Values estimated by a neural network for real and hypothetical materials (not calculations):

ML-HSE06 hybrid DFT run on BiY2Cs3Se6 in C2/m, no. 12 finished: estimated E_gap = 3.03 eV
ML-r2SCAN+rVV10 with HSE06 band edges run on Nb3Pt(100)/BiOCl(001) interface (remark: this method failed a lab check) finished: Schottky barrier height for electrons = -0.28 eV
ML-RPBE run on (001)-oriented Al2AsPO8 surface in Cmce, no. 64 finished: hydrogen adsorption energy calculated with the RPBE functional = -0.28 eV
ML-HSE06 hybrid DFT run on Ru3MgY4O12 in P-1, no. 2 finished: estimated E_gap = 1.44 eV
ML-r2SCAN+rVV10 run on C4H12F3N4O2Rh in P-1, no. 2 finished: conduction-band effective mass = 9.0 m0
ML-HSE06+SOC run on In0.3125Ga0.6875As0.4375P0.5625/Al0.25Ga0.75As heterostructure (substrate: Al0.375Ga0.625P(001)) (remark: this method failed a lab check) finished: valence band lineup (In0.3125Ga0.6875As0.4375P0.5625 measured from Al0.25Ga0.75As) = -0.07 eV
ML-r2SCAN meta-GGA run on BaRa2BN3 in P4/mmm, no. 123, neutral N vacancy, nitrogen-rich environment finished: formation energy = 1.98 eV
ML-HSE06+SOC run on Si0.875Ge0.03125Sn0.09375/Ge0.9375Sn0.0625 heterostructure (substrate: Si0.25Ge0.75(001)) (remark: this method failed a lab check) finished: conduction band lineup (Ge0.9375Sn0.0625 measured from Si0.875Ge0.03125Sn0.09375) = 0.44 eV
ML-HSE06+SOC run on Al0.8125Ga0.1875As/InP heterostructure (substrate: GaAs(001)) (remark: this method failed a lab check) finished: conduction band lineup (InP measured from Al0.8125Ga0.1875As) = -0.40 eV
ML-r2SCAN+rVV10 run on (01-11)-oriented Rb4Mg2Ge2Mo3Se2S12 surface in P-3m1, no. 164 finished: specific surface energy = 0.43 J m-2
ML-r2SCAN+rVV10 with HSE06 band edges run on P-3m1 HfS2(0001) on Immm Rb2PtS2(001) finished: valence band lineup (HfS2 measured from Rb2PtS2) = -1.05 eV
ML-HSE06 hybrid DFT run on Co2TaPaBa4O12 in Fm-3m, no. 225 (remark: without LO-TO splitting) finished: maximum zone-center phonon frequency (no LO-TO splitting) = 822 1/cm
ML-HSE06+SOC run on Al0.9375Ga0.0625As/In0.6875Ga0.3125P heterostructure (substrate: In0.6875Ga0.3125P(001)) (remark: this method failed a lab check) finished: conduction band lineup (In0.6875Ga0.3125P measured from Al0.9375Ga0.0625As) = -0.23 eV
ML-HSE06 hybrid DFT run on Rh2Zr6La5O17 in C2/m, no. 12 finished: estimated E_gap = 0.10 eV
ML-r2SCAN meta-GGA run on V2Rh9Pt in P4/mmm finished: formation energy = -0.29 eV atom⁻¹
ML-HSE06+SOC run on In0.625Ga0.375As0.9375P0.0625/In0.25Ga0.75As0.25Sb0.75 heterostructure (substrate: GaAs(001)) (remark: this method failed a lab check) finished: conduction band lineup (In0.25Ga0.75As0.25Sb0.75 measured from In0.625Ga0.375As0.9375P0.0625) = 0.45 eV